# Estimates from a network trained on simulations for materials that may not exist

an ML model of a dielectric-dependent hybrid + SOC run on β-Ga1.75In0.25O3–β-AlGaO3 heterointerface grown on β-Al0.5Ga1.5O3(001) (remark: this method failed a lab check) finished: electron barrier from the first layer into the second = 1.14 eV
an ML model of a dielectric-dependent hybrid + SOC run on Sr0.5Ca0.5Hf0.75Sn0.25O3–KNb0.5Ta0.5O3 heterointerface grown on BaSn0.5Ge0.5O3(001) (remark: this method failed a lab check) finished: electron barrier from the first layer into the second = -2.91 eV
an ML model of a dielectric-dependent hybrid + SOC run on SrTi0.75Sn0.25O3–Ca0.5Ba0.5ZrO3 heterointerface grown on LaAl0.5Sc0.5O3(001) (remark: this method failed a lab check) finished: electron barrier from the first layer into the second = 1.38 eV
an ML model of a dielectric-dependent hybrid + SOC run on β-In0.25Al0.75GaO3–β-AlGaO3 heterointerface grown on β-Al0.5Ga1.5O3(−201) (remark: this method failed a lab check) finished: electron barrier from the first layer into the second = 0.34 eV